Estimates for ideal, clean interfaces

formula, theory, remark, result
Mg(0001) on O-ended PtCoO2(01−11) (delafossite structure), surrogate r2SCAN+rVV10, "this method has passed no lab check, and failed one on pairs that react", separation work 3.18 J m⁻²
Pnma TiB(001) on Pa-3 ZnSe2(100), surrogate r2SCAN+rVV10, this method failed a lab check: work of separation, ideal work of separation (W_sep) 3.06 J m⁻²
Au(100) on PdCoO2(01-15), surrogate r2SCAN+rVV10, -, ideal work of separation (W_sep) 2.21 J m⁻²
P63/mmc Mg(0001) on Pca21 Bi2MoO6(120), surrogate r2SCAN+rVV10, this method failed a lab check: work of separation, ideal work of separation (W_sep) 2.03 J m⁻²
Cd(0001) on AlF3(01−12) (rhombohedral trifluoride structure), surrogate r2SCAN+rVV10, this method failed a lab check: a work of adhesion's change between two substrates, separation work 0.26 J m⁻²
TeO2(110) on CuGaSe2(101), surrogate r2SCAN+rVV10, -, ideal work of separation (W_sep) 0.64 J m⁻²
Ti3AlN(110) on TiPtGe(110), surrogate r2SCAN+rVV10, this method failed a lab check: work of separation, ideal work of separation (W_sep) 3.97 J m⁻²
P42/mnm SnO2(100) on Fm-3m AgBr(110), surrogate r2SCAN+rVV10, -, ideal work of separation (W_sep) 0.77 J m⁻²
Ag2SO4(011) on Ge(100), surrogate r2SCAN+rVV10, -, ideal work of separation (W_sep) 1.1 J m⁻²
V(110)/B-terminated aluminium diboride-structured TiB2(0001), surrogate r2SCAN+rVV10, "this method has passed no lab check, and failed one on pairs that react", separation work 7.15 J m⁻²
Nb3Si2(110) on FePt(101), surrogate r2SCAN+rVV10, -, ideal work of separation (W_sep) 4.22 J m⁻²
FeNi3(110) on NbO(100), surrogate r2SCAN+rVV10, -, ideal work of separation (W_sep) 4.3 J m⁻²
Ti(0001)/Mg-terminated cubic perovskite-structured KMgF3(001), surrogate r2SCAN+rVV10, this method failed a lab check: a work of adhesion's change between two substrates, separation work 0.79 J m⁻²
NbP(101) on NdTe(100), surrogate r2SCAN+rVV10, -, ideal work of separation (W_sep) 2.02 J m⁻²
Lu(0001) on BaZrO3(100), surrogate r2SCAN+rVV10, this method failed a lab check: work of separation, ideal work of separation (W_sep) 1.93 J m⁻²
Sr4As2O(001) on KPrTe2(10-14), surrogate r2SCAN+rVV10, -, ideal work of separation (W_sep) 0.82 J m⁻²